crystal, space group, functional, m_h* [m_e]
La3AuGeS7, P63, ML-r2SCAN meta-GGA, 1.49